crystal  space group  method  result
Cr$_{2}$CdSe$_{4}$  C2/m, monoclinic  ML-r2SCAN  longitudinal wave velocity 4.10 km s⁻¹
Sr6Ca5Ga  Immm  ML-r2SCAN  reflectivity at 550 nm 63.9 %